ML-r2SCAN meta-GGA predicts that LiNbB4 in Immm has an interband ε2 at 0.5 eV of 28. ML-r2SCAN meta-GGA predicts that HfPbTi2N4 in P2/m has a single-crystal elastic constant C11 of 356 GPa. ML-r2SCAN meta-GGA gives Pb4Ca2Si3O11(SO4) in P21 an energy distance from the lowest conduction band to the next of 0.2 eV. ML-r2SCAN+rVV10 and r2SCAN predicts that In7AlP8 in F-43m has a maximum longitudinal piezoelectric strain constant of 0 pC/N. ML-r2SCAN meta-GGA gives a neutral Sr vacancy in SrCo2Se4 in Fd-3m (Sr-rich) a change in net magnetisation of 0.0 Bohr magnetons. ML-r2SCAN+rVV10 gives C5H4CuO4 in P41212 an effective electron mass in the c direction of 20 m_e. ML-r2SCAN meta-GGA predicts that a neutral Zn vacancy in Pd5ZnP in P4/mmm (Zn-rich) has a ΔEf without atomic relaxation of 2.8 eV. ML-r2SCAN meta-GGA gives TiNb4Ir5 in I-42d a smallest eigenvalue of the unscreened plasma frequency tensor of 4.9 eV.